Br5 La1 Tl2 (space group Pnma) was studied in ML-r2SCAN+rVV10 shifted to the HSE06 gap, where its estimated onset above band gap equals 0.215 eV.
Within ML-r2SCAN shifted to the HSE06 gap, F6 Li3 N2 O6 P1 (space group C2/c) is found to have an estimated onset above band gap of 0.056 eV.
Within ML-r2SCAN shifted to the HSE06 gap, Gd1 Ir1 O6 Sb1 (space group P312) is found to have an estimated onset above band gap of 0.097 eV.
C8H6F3IO6S (space group P-1) was studied in ML-r2SCAN+rVV10 shifted to the HSE06 gap, where its estimated onset above band gap equals 0.047 eV.
Cu3 Li1 Se4 Ti1 (space group P-43m) was studied in ML-r2SCAN shifted to the HSE06 gap, where its estimated onset above band gap equals 0.423 eV.
FrKHfSe3 (space group C2/c) was studied in ML-r2SCAN+rVV10 shifted to the HSE06 gap, where its estimated onset above band gap equals 0.100 eV.
Within ML-r2SCAN shifted to the HSE06 gap + SOC, Al1 Cr1 F8 Mn1 (space group P42/m) is found to have an estimated onset above band gap of 0.126 eV.
Within ML-r2SCAN shifted to the HSE06 gap, B1 K3 O3 (space group Imma) is found to have an estimated onset above band gap of 1.168 eV.
Within ML-r2SCAN shifted to the HSE06 gap, I1 O4 Th1 V1 (space group C2/m) is found to have an estimated onset above band gap of 0.536 eV.
K3 Na1 O6 Pb2 (space group C2/m) was studied in ML-r2SCAN shifted to the HSE06 gap, where its estimated onset above band gap equals 0.330 eV.
Within ML-r2SCAN shifted to the HSE06 gap + SOC, C2HN3TeGe (space group Pbca) is found to have an estimated onset above band gap of 0.095 eV.
H9 N3 O2 Si3 (space group P212121) was studied in ML-r2SCAN+rVV10 shifted to the HSE06 gap, where its estimated onset above band gap equals 0.231 eV.
Au2 Mg1 O4 (space group P4122) was studied in ML-r2SCAN shifted to the HSE06 gap, where its estimated onset above band gap equals 0.181 eV.
F6 Rh1 Tl1 Zn1 (space group P312) was studied in ML-r2SCAN+rVV10 shifted to the HSE06 gap, where its estimated onset above band gap equals 0.096 eV.
Within ML-r2SCAN shifted to the HSE06 gap, BaSrInSbO6 (space group F-43m) is found to have an estimated onset above band gap of 0.673 eV.
Within ML-r2SCAN+rVV10 shifted to the HSE06 gap, NaInBr3 (space group R3) is found to have an estimated onset above band gap of 0.166 eV.
Cd2 Li3 Sb1 Se6 (space group C2/m) was studied in ML-r2SCAN shifted to the HSE06 gap, where its estimated onset above band gap equals 0.341 eV.
Within ML-r2SCAN+rVV10 shifted to the HSE06 gap, Ac1 Ca2 Na1 S4 (space group P2/m) is found to have an estimated onset above band gap of 0.781 eV.
Within ML-r2SCAN shifted to the HSE06 gap, Li1 O6 P1 Se1 (space group Pna21) is found to have an estimated onset above band gap of 0.282 eV.
Bi4 Cu1 O20 Sc8 (space group P21/c) was studied in ML-r2SCAN shifted to the HSE06 gap, where its estimated onset above band gap equals 0.072 eV.
Ca1 Ge1 P2 (space group C2/c) was studied in ML-r2SCAN shifted to the HSE06 gap, where its estimated onset above band gap equals 0.421 eV.
Ag2 As2 Cs1 K3 (space group Pm) was studied in ML-r2SCAN+rVV10 shifted to the HSE06 gap, where its estimated onset above band gap equals 0.323 eV.
C12H9Cl2CuN3Se (space group Cc) was studied in ML-r2SCAN+rVV10 shifted to the HSE06 gap, where its estimated onset above band gap equals 0.054 eV.
Within ML-r2SCAN shifted to the HSE06 gap, Mg1 O8 P2 Ta1 (space group C2/m) is found to have an estimated onset above band gap of 0.159 eV.